Machine-learning estimates, not calculations

We ran estimated HSE06 on the Ba_B-In_B complex in cubic BN and found that its fixed-charge binding energy for Ba_B(+1) + In_B(0) → Ba_B–In_B(+1) is 0.8 eV. We ran ML-predicted HSE on a vanadium interstitial complexed with an I dopant on a Te site in zinc blende cadmium telluride and found that its binding energy (neutral pair from neutral constituents, positive means attraction) is 0.33 eV. When substitutional Al on the Ca sublattice paired with Sn on the Ca site in fluorite CaF2 is calculated with estimated HSE06, the binding energy (positive if they attract) (Al_Ca(+1) + Sn_Ca(0) → Al_Ca–Sn_Ca(+1)) is 0.4 eV. When Fe at a site normally held by Be paired with Mg substituting for Be at nearest-neighbour distance in wurtzite BeO (P63mc) is calculated with ML-estimated HSE06, the binding energy for Fe_Be(-2) + Mg_Be(-2) → Fe_Be–Mg_Be(-4) is -0.51 eV. We ran surrogate HSE06 on C on N's site next to Sn on Al's site in wurtzite AlN and found that its binding energy (positive if they attract) (C_N(-1) + Sn_Al(-1) → C_N–Sn_Al(-2)) is -0.07 eV. When the 1NN complex of Ta substituting for Ge with Li at an interstitial site in Ge-I is calculated with ML-HSE06, the binding energy of the complex formed via Ta_Ge(+1) + Li_i(+1) → Ta_Ge–Li_i(+2) is -0.19 eV. We ran ML-estimated DFT-HSE06 on Ca on Ga's site next to interstitial vanadium (V, which isn't a vacancy) in zinc-blende GaAs (F-43m) and found that its Eb ((Ca_Ga–vanadiumᵢ)⁰ from Ca_Ga⁻ + vanadiumᵢ⁺, > 0 is attractive) is 0.55 eV. When a nearest-neighbor pair of a Zr vacancy and substitutional In on the Hf sublattice in Hf0.5Zr0.5O2 in hafnia's polar orthorhombic form, with Hf and Zr in alternate (001) planes is calculated with ML-predicted HSE06, the binding energy (positive if they attract) (Fermi level at the host's own trapped hole's level) is 1.1 eV. When the Mn interstitial directly beside I at a site normally held by N in wurtzite GaN (P63mc) is calculated with ML-HSE06, the binding energy (positive if they attract) (Fermi level at the valence band's top) is -2.35 eV. We ran estimated HSE06 on Mg on W's site next to interstitial Cr in 2H-WS2 (P63/mmc) and found that its fixed-charge binding energy (q = -1) is 2.69 eV. We ran ML-predicted HSE06 on C in place of one O atom paired with Ge in place of one Ga atom in β-Ga2O3 and found that its neutral-state association energy is 1.39 eV. We ran ML-estimated HSE06 on substitutional Ti on the Sc site next to an extra Na atom between lattice sites in cubic Sc2O3 and found that its pair binding energy at total charge 0 is 0.68 eV. We ran surrogate HSE06 on P on Al's site next to Zn on Al's site in α-Al2O3 and found that its complex binding energy with E_F at mid-gap is 1.14 eV. When a complex of a single Ba atom replacing Ga and the As_Ga substitutional defect at nearest-neighbour separation in InGaZnO4 (P2/m) (an ordered alloy) is calculated with surrogate HSE06, the binding energy (positive if they attract) (As_Ga(+2) + Ba_Ga(+1) → As_Ga–Ba_Ga(+3)) is -0.25 eV. We ran surrogate HSE06 on the Ca_Al-O_As pair in zinc-blende AlAs and found that its fixed-charge binding energy for Ca_Al(-1) + O_As(+1) → Ca_Al–O_As(0) is 1.73 eV. When an interstitial Fe atom immediately neighbouring substitutional W on the La site in hexagonal La2O3 (P-3m1) is calculated with estimated HSE06, the binding energy (positive if they attract) (W_La(+1) + Fe_i(0) → W_La–Fe_i(+1)) is 0.97 eV.